However they are worded, all statements below give machine-learned estimates of the named method's results, not calculations or measurements. Some random noise has been added.

Estimated r²SCAN+rVV10 | the Sb(0001)/Ta2Si(101) stack with 1.2e15 N atoms per square centimetre between the layers (remark: this method has passed no lab check, and failed one on pairs that react) | relaxed work of separation (cost per unit area of detaching the film, with the impurity on the more favourable face) | 0.2 J/m^2
The estimated r²SCAN+rVV10 value of the relaxed work of separation for Sn(100) bonded to HfSi(210) with 1.3e15 atoms/cm² of S in between (remark: this method has passed no lab check, and failed one on pairs that react) is 0.97 J/m^2.
The entry for the Rh(111)/KBr(001) interface after the addition of a sheet density of 3.5e14 S atoms per cm² (remark: this method failed a lab check: a work of adhesion's change between two substrates) records the estimated r²SCAN+rVV10 relaxed separation energy per unit area as about 0.49 J/m^2.
Property: relaxed film-substrate work of separation; system: Au(111) on LiTaO3(10-10) with B at a coverage of 0.20 ML between them (remark: this method failed a lab check: a work of adhesion's change between two substrates); estimated r²SCAN+rVV10 value: 1.0 J/m^2.
In estimated r²SCAN+rVV10, the relaxed work of adhesion associated with TiN(001) on TiO2-terminated SrTiO3(001) with O at a dose of 6.6e14 cm^-2 between them (remark: this method failed a lab check: a work of adhesion's change between two substrates) is 1.0 J/m^2.
Property: interfacial work of separation; system: the Pt(001)-on-LiTaO3(10-10) interface carrying 9.2 Cl atoms per square nanometre (remark: this method failed a lab check: a work of adhesion's change between two substrates); estimated r²SCAN+rVV10 value: 0.60 J/m^2.
Next is TiAl(101) bonded to Ti-terminated Ti5Si3(0001) with B impurities at 8.4e14 cm⁻² in between (remark: not checked against measurements), where estimated r2SCAN puts the work of separation (relaxed separated slabs minus the joined interface, per unit area, with the impurity on its preferred side) at 3.5 J/m^2.
Checked the estimated r2SCAN interfacial work of separation for Pd(111) on polar orthorhombic hafnia-type HfO2(210) with Cr at a coverage of 0.19 ML where the two meet (remark: not checked against measurements) and got about 1.2 J/m^2.
At the estimated r2SCAN level, the relaxed work of separation (impurity left on the energetically preferred surface) for Co(0001)/WSi2(001) with S at a dose of 1.1e15 cm^-2 between film and substrate (remark: not checked against measurements) is 0.8 J/m^2.
The estimated r2SCAN value of the work of separation for the Rh(001)/polar orthorhombic hafnia-type HfO2(100) stack with 3.0e14 Cl atoms per square centimetre between the layers (remark: not checked against measurements) is 0.06 J/m^2.
For Ir(111) on Ru-terminated RuSi(111) with 1.4e15 atoms/cm² of S trapped beneath the film (remark: this method has passed no lab check, and failed one on pairs that react), the estimated r²SCAN+rVV10 relaxed adhesion energy (work per area to split the interface, minimized over which surface keeps the impurity) is 2.1 J/m^2.
For a system consisting of the Rh(001)/LaPO4(010) boundary decorated with H at 9.3 atoms per nm² (remark: not checked against measurements), the estimated r2SCAN separation energy per unit area (after relaxation, impurity kept on the side that minimizes the energy) is about 0.4 J/m^2.
